# Machine-learning estimates for possibly hypothetical materials

When tetragonal TiV2Pd9 (P4mm) is calculated with ML-r²SCAN, the heat of formation is -0.39 eV/atom.
We ran ML-r²SCAN with hybrid band edges on an amorphous Zr2Nb2O9 gate dielectric on Si (remark: a learned potential made the glass; this method failed a lab check) and found that its conduction band discontinuity (Zr2Nb2O9 relative to Si) is 0.42 eV.
When monoclinic Mn2TaSe6 (C2/m) is calculated with ML-r²SCAN+U+rVV10, the rigidity modulus is 18.1 GPa.
When melt-quenched amorphous Si16As27Sb17Te40 is calculated with ML-r²SCAN+D3 (remark: a learned potential made the glass), the ΔE_form is 0.06 eV/atom.
When ZnTe/Ga0.75Al0.25As on Hg0.25Zn0.75Se(001) is calculated with ML-HSE06+SOC (remark: this method failed a lab check), the conduction band offset (Al0.25Ga0.75As relative to ZnTe) is -0.81 eV.
When rhombohedral Sr3(AsO4)2 (strontium orthoarsenate) (R-3m) is calculated with ML-HSE06, the static dielectric constant is 20.8.
When the (01-15) surface of K3NaMnCl6 (R-3c) (from the bulk band edges) is calculated with ML-r²SCAN+U+rVV10, the E_vac − E_VBM is 6.06 eV.
When melt-quenched amorphous (TiO2)0.75(La2O3)0.125(Ta2O5)0.125 is calculated with ML-r²SCAN (remark: a learned potential made the glass), the static dielectric constant ε0 is 26.8.
We ran ML-r²SCAN+D3 on melt-quenched amorphous As26Sb8Se36S30 (remark: a learned potential made the glass) and found that its ΔE_form is -0.04 eV/atom.
We ran ML-r²SCAN on Zn as a dilute alloying solute in alpha-tungsten and found that its solution enthalpy referenced to the pure solute element is 1.23 eV.
We ran ML-r²SCAN+rVV10 on FrRbSi2Au2S6 (P21) and found that its compression modulus is 18.4 GPa.
We ran ML-r²SCAN with HSE06 band edges on TaN deposited on GaN(10-10) (remark: this method failed a lab check) and found that its n-SBH is 0.55 eV.
When hexagonal LaPt3Sn3 (P6_3/m) is calculated with ML-r²SCAN+rVV10, the bare plasma frequency ωpl is 3.19 eV.
We ran ML-r²SCAN on a-La45Ta18B37 (remark: a learned potential made the glass) and found that its volumetric mass density is 7.41 g/cm³.
We ran ML-HSE06 on triclinic Fe6Si3S10O5 (P-1) and found that its predicted bandgap is 1.62 eV.
When Cs3Na3Mg4Te8Se2 (Pbam) is calculated with ML-HSE06, the predicted bandgap is 1.53 eV.